All values below are estimates from a machine-learned model of what the named method would give, not calculations or measurements. Some random noise has been added.

System: an extra vanadium atom between lattice sites and Pd at an interstitial site side by side in CdTe (F-43m); functional: ML-predicted HSE06; neutral-state binding energy: about 1.4 eV.
For reference, the ML-predicted HSE06 defect binding energy (pair and separate parts all uncharged, positive means bound) for the nearest-neighbour pair of O at an interstitial site and C at a site normally held by O in ZrO2 is 3.2 eV.
Result for the N_i defect and an extra N atom between lattice sites in adjacent positions in the Ga2O3 lattice, ML-predicted HSE06 level, pair binding energy (neutral charge states, negative if unbound): 4.1 eV.
ML-predicted HSE06 puts the binding energy for the Na_i defect with Cl substituting for S as its nearest neighbour in MoS2 (P63/mmc) (remark: all defects neutral) at 0.7 eV.
For the nearest-neighbour pair of interstitial Zr and an extra Ni atom between lattice sites in GaSb, the neutral complex binding energy expected from ML-predicted HSE06 is about 1.55 eV.
ML-predicted HSE06 binding energy (energy released when two neutral defects form a neutral pair) for F occupying one O site as a nearest neighbour of Si at a site normally held by O in In2O3 (Ia-3): about 0.20 eV.
The pairing energy (isolated neutral defects minus neutral pair, positive if bound) for interstitial Pt and an interstitial Cr atom on neighbouring sites in In2O3, according to ML-predicted HSE06, is 2.3 eV.
With exchange and correlation described by ML-predicted HSE06, the defect-pair binding energy for the W interstitial immediately neighbouring substitutional Cu on the Si site in ZrSiO4 (I41/amd) (remark: all defects neutral) is about 7.8 eV.
